Machine-learning estimates, not calculations

When a Mo_Ga substitution next to a C atom at an interstitial site in zinc-blende GaAs is calculated with surrogate HSE06 (remark: shallow levels aren't counted), the energy of the 0/-1 transition above the valence band top is 0.99 eV. We ran ML-estimated HSE06 on the first-neighbour pair formed by a vacancy left by a missing Mg atom and substitutional K on the Mg site in rock-salt MgO (remark: shallow levels aren't counted) and found that its thermodynamic -2/-3 level above the valence band is 2.13 eV. We ran ML-predicted HSE06 on a complex of one Al atom in place of a host C atom and a single Cr atom replacing C at nearest-neighbour separation in C (space group Fd-3m) and found that its association energy for Al_C(-1) + Cr_C(+2) → Al_C–Cr_C(+1) is 2.98 eV. When the interstitial Mo atom in the +4 charge state in In2O3 (bixbyite) is calculated with ML-estimated r2SCAN, the migration enthalpy is 1.68 eV. When the Se-on-O substitution and an extra Be atom between lattice sites on neighbouring sites in HfZrO4 (space group Pc) (an ordered alloy) is calculated with surrogate HSE06 (remark: shallow levels aren't counted), the (+6/+4) level measured from the valence band maximum is 0.9 eV. We ran surrogate HSE06 on a vacancy of Al next to interstitial K in wurtzite AlN and found that its fixed-charge binding energy (q = -1) is 3.04 eV. When the Be_i defect as a nearest neighbour of Zn on the Si sublattice in diamond cubic Si is calculated with ML-HSE06 (remark: shallow levels aren't counted), the location of ε(+1/0) above the valence band edge is 0.06 eV. When mobile interstitial Re [+3] in SnO2 (space group P42/mnm) (rutile) is calculated with ML-predicted HSE06, the migration barrier is 1.77 eV.